Rough figures, taken from calculations and perturbed at random

{"compound": "polar orthorhombic HfO2", "space_group": "No. 29", "system": "Mg on the Hf site paired with Sc on the Hf site", "method": "approximate HSE", "remark": "the host may rearrange around Mg_Hf(0)", "association energy (positive = bound) for neutral defects [eV]": 0.58}